Estimated by a model fitted to DFT

Q: What does surrogate HSE give for a Re dopant on a Sn site next to a La dopant on a Sn site in rutile SnO2?
A: The association energy for (La_Sn–Re_Sn)^+ formed from La_Sn^- + Re_Sn^2+ (positive = bound) is 1.21 eV.

Task: estimate the surrogate HSE result for Fe on B's site next to Mo on B's site in cubic BAs in F-43m (remark: shallow levels aren't counted).
Answer: (2+/+) CTL below the CBM 1.43 eV

Task: estimate the estimated HSE result for an Y dopant on a Mo site next to a Mg dopant on a Mo site in molybdenite (MoS2) in P63/mmc.
Answer: association energy for (Mg_Mo–Y_Mo)^0 formed from Mg_Mo^0 + Y_Mo^- + h⁺ (positive = bound) 1.12 eV

Q: What does estimated HSE give for As on Ga's site next to a vacancy of Ga in zinc-blende GaAs in F-43m?
A: The association energy for (As_Ga–V_Ga)^2- formed from As_Ga^+ + V_Ga^3- (positive = bound) is 0.97 eV.

Q: What does ML-estimated HSE give for a N interstitial next to the vacancy in diamond-cubic Ge?
A: The association energy for Fermi level at the conduction band minimum (positive = bound) is 1.57 eV.

Q: What does ML-estimated r²SCAN give for diffusion of interstitial Sb in lithium tantalum oxide LiTaO3 in R3c (rhombohedral, q = +1)?
A: The migration barrier is 1.1 eV.

Task: estimate the ML-predicted HSE result for a Cu interstitial next to a Sn dopant on an Al site in α-Al2O3.
Answer: association energy for (Sn_Al–Cu_i)^3+ formed from Sn_Al^+ + Cu_i^2+ (positive = bound) -0.9 eV

Task: estimate the ML-estimated HSE result for a Li interstitial next to a Ba dopant on a Ga site in alpha-GaN (remark: shallow levels aren't counted).
Answer: (+/0) CTL above the VBM 0.67 eV

Q: What does estimated HSE give for a Si dopant on a Hf site next to a Se dopant on an O site in hafnium oxide HfO2 in Pca21?
A: The association energy for (Se_O–Si_Hf)^2- formed from Se_O^0 + Si_Hf^2- (positive = bound) is 1.13 eV.

Task: estimate the ML-predicted r²SCAN result for diffusion of interstitial As in zinc telluride ZnTe in F-43m (zinc-blende, q = +1).
Answer: migration barrier 0.41 eV

Task: estimate the surrogate HSE result for a Ni interstitial next to a P dopant on a Si site in 4H-SiC.
Answer: association energy for (P_Si–Ni_i)^+ formed from P_Si^+ + Ni_i^0 (positive = bound) 0.13 eV

Task: estimate the surrogate r²SCAN result for diffusion of interstitial Mo in GeO2 in P3121 (α-quartz, q = +1).
Answer: migration barrier 0.79 eV

Task: estimate the ML-HSE result for an Y dopant on a Zr site next to a Be dopant on a Hf site in hafnium zirconium oxide HfZrO4 in Pc (ordered alloy structure).
Answer: association energy for (Be_Hf–Y_Zr)^3- formed from Be_Hf^2- + Y_Zr^- (positive = bound) -0.02 eV

Q: What does estimated HSE give for a Sn dopant on a Zr site next to an As dopant on a Zr site in m-ZrO2 (remark: shallow levels aren't counted)?
A: The (-/3-) CTL above the VBM is 4.28 eV.

Q: What does surrogate HSE give for a N dopant on an O site next to a C dopant on a La site in hexagonal La2O3 in P-3m1?
A: The association energy for (C_La–N_O)^8+ formed from C_La^+ + N_O^7+ (positive = bound) is 1.64 eV.

Task: estimate the ML-estimated r²SCAN result for diffusion of the C_Al-V_Al complex in aluminum arsenide AlAs in F-43m (zinc-blende, q = -2).
Answer: migration barrier 2.61 eV

Task: estimate the surrogate HSE result for Re on Si's site next to interstitial F in α-quartz SiO2 in P3221 (remark: shallow levels aren't counted).
Answer: (0/-) CTL above the VBM 5.53 eV

Task: estimate the ML-predicted HSE result for a Be interstitial next to a Si vacancy in beta-Si3N4 in P63/m.
Answer: association energy for (V_Si–Be_i)^0 formed from V_Si^2- + Be_i^2+ (positive = bound) 5.02 eV

Q: What does ML-predicted HSE give for Ga on C's site next to interstitial Cu in C in Fd-3m (remark: shallow levels aren't counted)?
A: The (0/-) CTL above the VBM is 4.75 eV.

Q: What does ML-predicted HSE give for a Zn dopant on a W site next to a Be dopant on a W site in 2H-WSe2?
A: The association energy for (Be_W–Zn_W)^2- formed from Be_W^- + Zn_W^- (positive = bound) is 0.61 eV.

Task: estimate the ML-estimated r²SCAN result for diffusion of interstitial H in titanium oxide TiO2 in I41/amd (anatase, q = -1).
Answer: migration barrier 0.67 eV

Task: estimate the ML-estimated HSE result for a H interstitial next to a S dopant on a Si site in zinc blende SiGe (ordered alloy structure) (remark: shallow levels aren't counted).
Answer: (+/0) CTL above the VBM 0.86 eV

Q: What does estimated HSE give for a Li interstitial next to a Br dopant on an As site in CuAu-I ordered InGaAs2 in P-4m2 (ordered alloy structure) (remark: shallow levels aren't counted)?
A: The (3+/+) CTL below the CBM is 0.19 eV.

Task: estimate the surrogate r²SCAN result for diffusion of interstitial I in ZrSiO4 in I41/amd (zircon-type, q = +1).
Answer: migration barrier 0.31 eV